# Surrogate-model predictions for possibly hypothetical materials (not simulated directly)

| formula | symmetry | case | theory | trap depth of the deepest defect level, relative to the nearest band edge [eV] |
|---|---|---|---|---|
| polar orthorhombic HfO2 | Pca2_1, orthorhombic | B_{i} defect | ML-r²SCAN, against HSE06's band edges | 2.13 |
| CdZnSi2As4 | I-4, tetragonal | H_{i} defect | ML-r²SCAN+rVV10, against HSE06's band edges | 0.74 |